| Crystal | Theory | Remark | Result |
|---|---|---|---|
| orthorhombic SrCaSn(001) on an orthorhombic Sb2Se3(100) substrate | ML-r2SCAN+rVV10 with HSE06 band edges | - | barrier height for holes going from SrCaSn to Sb2Se3 1.06 eV |
| monoclinic BiVO4(010) on an orthorhombic MgTe2O5(010) substrate | ML-r2SCAN+rVV10 with HSE06 band edges | - | barrier height for holes going from BiVO4 to MgTe2O5 -1.19 eV |
| orthorhombic SrSi6N8(100) on a chalcopyrite AgGaTe2(101) substrate | ML-r2SCAN+rVV10 with HSE06 band edges | - | barrier height for holes going from SrSi6N8 to AgGaTe2 -1.93 eV |
| monoclinic HfO2(11-1) on a cubic CdTe(100) substrate, lattice match 2 | ML-r2SCAN+rVV10 with HSE06 band edges | - | barrier height for holes going from HfO2 to CdTe -3.21 eV |
| R3m InGaZnO4(11-20) on F-43m InP(110) | ML-r2SCAN+rVV10 with HSE06 band edges | - | barrier height for holes going from InGaZnO4 to InP -1.87 eV |
| tetragonal Si3Ge(210) [diamond structure (310)] on an orthorhombic CaTiO3(001) substrate | ML-r2SCAN+rVV10 with HSE06 band edges | - | barrier height for holes going from Si3Ge to CaTiO3 3.70 eV |
| K2NiF4-type Ba2ZrS4(001) on an orthorhombic SrBi2Ta2O9(100) substrate | ML-r2SCAN+rVV10 with HSE06 band edges | - | barrier height for holes going from Ba2ZrS4 to SrBi2Ta2O9 1.29 eV |
| orthorhombic YAlO3(001) on a cubic CsAu(110) substrate | ML-r2SCAN+rVV10 with HSE06 band edges | - | barrier height for holes going from YAlO3 to CsAu -2.51 eV |
| Pmn21 Cu2MgSiSe4(110) on R-3 ZnPdF6(11-20) | ML-r2SCAN+rVV10 with HSE06 band edges | - | barrier height for holes going from Cu2MgSiSe4 to ZnPdF6 2.78 eV |
| cubic MgAl2O4(111) on a tetragonal InGaP2(112) [zincblende (110)] substrate | ML-r2SCAN+rVV10 with HSE06 band edges | - | barrier height for holes going from MgAl2O4 to InGaP2 -2.57 eV |
| cubic BaF2(111) on a tetragonal CuGaS2(110) substrate | ML-r2SCAN+rVV10 with HSE06 band edges | - | barrier height for holes going from BaF2 to CuGaS2 -4.54 eV |
| cubic ZnSe(111)A on a cubic BaZrO3(100) substrate | ML-r2SCAN+rVV10 with HSE06 band edges | - | barrier height for holes going from ZnSe to BaZrO3 1.66 eV |
| cubic BN(100) on a triclinic HfZrO4(001) [baddeleyite (001)] substrate | ML-r2SCAN+rVV10 with HSE06 band edges | - | barrier height for holes going from BN to HfZrO4 1.70 eV |
| orthorhombic FeSe2(001) on a hexagonal Al5C3N(0001) substrate | ML-r2SCAN+rVV10 with HSE06 band edges | - | barrier height for holes going from FeSe2 to Al5C3N 0.16 eV |
| Fm-3m SrTe(100) on Fd-3m Si(100) | ML-r2SCAN+rVV10 with HSE06 band edges | - | barrier height for holes going from SrTe to Si -0.98 eV |
| tetragonal La2O2Te(103) on an orthorhombic Ge2ON2(110) substrate | ML-r2SCAN+rVV10 with HSE06 band edges | - | barrier height for holes going from La2O2Te to Ge2ON2 2.28 eV |
| tetragonal AlInAs2(100) [zincblende (110)] on a cubic NaCl(100) substrate | ML-r2SCAN+rVV10 with HSE06 band edges | - | barrier height for holes going from AlInAs2 to NaCl 3.72 eV |
| I41/amd ScVO4(101) on P-3m1 BaMg2P2(0001) | ML-r2SCAN+rVV10 with HSE06 band edges | - | barrier height for holes going from ScVO4 to BaMg2P2 -3.56 eV |
| TiO2(110) [P42/mnm] on a trigonal Ho2O2Se(01-11) substrate | ML-r2SCAN+rVV10 with HSE06 band edges | 4f levels left out | barrier height for holes going from TiO2 to Ho2O2Se -2.45 eV |
| cubic Mg2Ge(111) on a pyrochlore-type La2Zr2O7(110) substrate | ML-r2SCAN+rVV10 with HSE06 band edges | - | barrier height for holes going from Mg2Ge to La2Zr2O7 4.36 eV |
| cubic CsBr(110) on a rhombohedral AgScO2(01-12) substrate, lattice match 2 | ML-r2SCAN+rVV10 with HSE06 band edges | - | barrier height for holes going from CsBr to AgScO2 -1.01 eV |
| t-ZrO2(100) on an orthorhombic Ba2In2O5(100) substrate | ML-r2SCAN+rVV10 with HSE06 band edges | - | barrier height for holes going from ZrO2 to Ba2In2O5 -2.05 eV |
| Ibam Ba2ZnBi2(011) on P4/nmm AgLaOS(001), fit 3 | ML-r2SCAN+rVV10 with HSE06 band edges | - | barrier height for holes going from Ba2ZnBi2 to AgLaOS 1.53 eV |
| orthorhombic Bi2O2S(021) on a kesterite-type Cu2ZnSnS4(100) substrate | ML-r2SCAN+rVV10 with HSE06 band edges | - | barrier height for holes going from Bi2O2S to Cu2ZnSnS4 -0.49 eV |